| compound | functional | remark | result |
|---|---|---|---|
| amorphous GaAsSe (atomic ratio Ga:As:Se = 16:24:60) | ML-r²SCAN+D3 | a learned potential made the glass | ΔE_form -0.23 eV per atom |
| β-(Al₀.₇₅In₀.₂₅)₂O₃/β-(Al₀.₃₇₅Ga₀.₆₂₅)₂O₃, coherently strained to (−201)-oriented β-Al₀.₂₅In₀.₂₅Ga₁.₅O₃ | an ML model of a dielectric-dependent hybrid + SOC | this method failed a lab check | E_c(β-Al₀.₇₅Ga₁.₂₅O₃) - E_c(β-Al₁.₅In₀.₅O₃) -0.48 eV |